Machine-learning estimates for materials that may not exist (not calculations)

ML-HSE06+SOC run on Ge₀.₈₄₃₇₅Si₀.₁₅₆₂₅/Cd₀.₈₁₂₅Zn₀.₁₈₇₅S heterojunction, strained to Si (001) (remark: this method failed a lab check) finished: conduction band discontinuity ΔEc (positive if higher in the second layer) = -0.5 eV
ML-r²SCAN run on RuGa in contact with InAs(001) finished: areal energy density of the interface = 0.8 J m⁻²
ML-r²SCAN run on La4LuMgIr7Ru (P1) finished: intraband plasma frequency = 2.5 eV
ML-r²SCAN run on amorphous Co50Fe37P13 (remark: a learned potential made the glass; the modulus is about 15% above a fully relaxed glass's) finished: Young's modulus E = 157 GPa
ML-r²SCAN run on Ta3Ru4Ga (P4/mmm) finished: modulus of elasticity in shear = 96 GPa
ML-r²SCAN+rVV10 run on CoAl(110) on CaMoO4(001) (scheelite structure) (remark: this method failed a lab check) finished: ideal work of separation = 0.9 J m⁻²
ML-HSE06+SOC run on Ge/In0.375Ga0.625As0.25P0.75 on Zn0.6875Mg0.3125Se(001) (remark: this method failed a lab check) finished: valence band discontinuity ΔEv (positive if higher in the first layer) = 0.8 eV
ML-r²SCAN+U run on Na₃SbF₇ (Cm) finished: effective mass of a hole (m*h) = 13 mₑ